A fitted model's guesses for real and hypothetical materials.

Calculations on Zr3N2 (space group Pnma) with ML-DFT (r2SCAN) (remark: without LO-TO splitting) yield an ω_max(Γ) of 538 cm-1.

With ML-DFT (r2SCAN), we obtain for Ba3MoN4 (space group C2/m) (remark: without LO-TO splitting) an ω_max(Γ) of 891 cm-1.

Calculations on GeB2S4 (space group Cccm) with ML-DFT (r2SCAN) (remark: without LO-TO splitting) yield an ω_max(Γ) of 751 cm-1.

Calculations on SnCaSiS4 (space group P21/m) with ML-r2SCAN+rVV10 (remark: without LO-TO splitting) yield an ω_max(Γ) of 554 cm-1.

With ML-DFT (r2SCAN), we obtain for BaIn2O4 (space group Fd-3m) (remark: without LO-TO splitting) an ω_max(Γ) of 576 cm-1.

Calculations on Ir3Mo3C (space group Fd-3m) with ML-DFT (r2SCAN) (remark: without LO-TO splitting) yield an ω_max(Γ) of 554 cm-1.

Calculations on LiSr2LaTe4 (space group P2/m) with ML-r2SCAN+rVV10 (remark: without LO-TO splitting) yield an ω_max(Γ) of 190 cm-1.

With ML-PBEsol+U, we obtain for MoLaCa2O6 (space group P-1) (remark: without LO-TO splitting) an ω_max(Γ) of 732 cm-1.

Calculations on CuGaTeS (space group I212121) with ML-r2SCAN+rVV10 (remark: without LO-TO splitting) yield an ω_max(Γ) of 310 cm-1.

Calculations on RuCo3 (space group Pnma) with ML-DFT (r2SCAN) (remark: without LO-TO splitting) yield an ω_max(Γ) of 278 cm-1.

With ML-DFT (r2SCAN), we obtain for RhFeMnSi (space group F-43m) (remark: without LO-TO splitting) an ω_max(Γ) of 308 cm-1.

Calculations on SrY2Se4 (space group Pnma) with ML-DFT (r2SCAN) (remark: without LO-TO splitting) yield an ω_max(Γ) of 234 cm-1.